Neural-network predictions for possibly hypothetical materials.

When Y₄ZnGa₈BiPd₆ in Cmmm is calculated with ML-DFT (r2SCAN), the bulk modulus is 103 GPa.

We ran ML-r²SCAN+U on Sr8Ti3Sn4O20 in I-42d and found that its bulk modulus is 126 GPa.

When Fe3Co21Ir7Rh in P1 is calculated with ML-DFT (r2SCAN), the bulk modulus is 230 GPa.

We ran ML-DFT-PBEsol on magnesium zinc cadmium telluride (Mg₂Zn₉CdTe₁₂) in P1̄ and found that its bulk modulus is 45 GPa.

We ran ML-DFT (r2SCAN) on Sr6Zr3Mn3Se10S5 in P1 and found that its bulk modulus is 49 GPa.

When SrZn₉Ga₅Ag₁₁Rh₂ in C2 is calculated with ML-DFT-PBEsol, the bulk modulus is 104 GPa.

We ran ML-DFT-PBEsol on calcium lead phosphide (Ca₄Pb₃P) in P4/mmm and found that its bulk modulus is 42 GPa.

We ran ML-r²SCAN+rVV10 on VSbTe₄ in C2/m and found that its bulk modulus is 32 GPa.